{"formula": "DyNO2Zr", "sg": "No. 4", "xc": "ML-r²SCAN", "density [g/cm³]": 7.4}
{"formula": "Au8BaCu4", "sg": "No. 155", "xc": "ML-r²SCAN", "density [g/cm³]": 14}
{"formula": "BaAlO4", "sg": "P1", "xc": "ML-r²SCAN", "density [g/cm³]": 4.1}
{"formula": "S2SiV4", "sg": "No. 140", "xc": "ML-r²SCAN", "density [g/cm³]": 4.8}